Surrogate-model predictions

Bi(0001)/Ti-terminated 211 MAX-type Ti2SC(0001) interface / ML-r2SCAN+rVV10 (remark: this method has passed no lab check, and failed one on pairs that react) / work of separation 1.9 J m⁻²
orthorhombic YAlO3(001)/rhombohedral LaAlO3(10-14) junction / ML-r2SCAN+rVV10 / work of separation 3.8 J m⁻²
hexagonal NbAu2(10-10)/monoclinic ZnV2O6(001) junction / ML-r2SCAN+rVV10 (remark: this method failed a lab check: work of separation) / work of separation 2.8 J m⁻²
Pm-3m YPd3(111) on P6222 NbGe2(0001) / ML-r2SCAN+rVV10 / work of separation 3.1 J m⁻²
R-3m PtCoO2(01-12) on Fm-3m VH2(110) / ML-r2SCAN+rVV10 / work of separation 2.9 J m⁻²
I4/mmm Ba2ZrS4(001) on P42/ncm AuI(001) / ML-r2SCAN+rVV10 / work of separation 0.3 J m⁻²
cubic AcH2(110)/rhombohedral NaErS2(10-14) junction / ML-r2SCAN+rVV10 (remark: this method failed a lab check: work of separation) / work of separation 1 J m⁻²
hexagonal InN(10-10)/trigonal SrMg2Sb2(10-11) junction / ML-r2SCAN+rVV10 / work of separation 1.2 J m⁻²
P63mc InN(10-10) on Pmc21 InGaN2(100) [wurtzite (11-20)] / ML-r2SCAN+rVV10 / work of separation 1.8 J m⁻²
Pbam Ca2SnO4(010) on P-3m1 CaMg2N2(0001) / ML-r2SCAN+rVV10 / work of separation 1.6 J m⁻²
Ir(001) on BaWO4(101) (scheelite structure) / ML-r2SCAN+rVV10 (remark: this method failed a lab check: a work of adhesion's change between two substrates) / work of separation 0.8 J m⁻²
tetragonal ZnGa2Se4(001)/orthorhombic SrHfO3(101) junction / ML-r2SCAN+rVV10 / work of separation 1.4 J m⁻²
Fm-3m HfC(100) on Cmcm VB(010) / ML-r2SCAN+rVV10 / work of separation 3.9 J m⁻²
tetragonal Zr2Ni(101)/hexagonal FeSn(20-21) junction / ML-r2SCAN+rVV10 / work of separation 3.3 J m⁻²
orthorhombic VB(010)/TaN(10-11) (P-6m2) junction / ML-r2SCAN+rVV10 / work of separation 4.6 J m⁻²
trigonal NiTe2(0001)/tetragonal TaO2(101) junction / ML-r2SCAN+rVV10 / work of separation 0.9 J m⁻²